At the ML-r2SCAN level, the (001) surface of TiSn₂ in #140 shows a surface energy of 1.02 J/m2. At the ML-r2SCAN level, the (001) surface of Pd₈GaAs₂ in #71 shows a surface energy of 1.24 J/m2. According to ML-r2SCAN, the (011̄8) surface of BaLa₂Rh in #160 has a surface energy of 0.47 J/m2. According to ML-r²SCAN+U, the (111) surface of Ba3CaLa2Fe6O16 in P4mm has a surface energy of 1.14 J/m2. At the ML-r²SCAN+rVV10 level, the (012) surface of In₅PbSb₃Te in #1 shows a surface energy of 0.50 J/m2. According to ML-r2SCAN, the (11̄1) surface of HoAl₃₁O₄₈ in #1 has a surface energy of 1.82 J/m2. According to ML-r²SCAN+rVV10, the (21̄1̄3) surface of Hf₃TeSe₅ in #157 has a surface energy of 0.51 J/m2. At the ML-r²SCAN+U level, the (112) surface of FeSr₂Pd₄ in #88 shows a surface energy of 0.97 J/m2.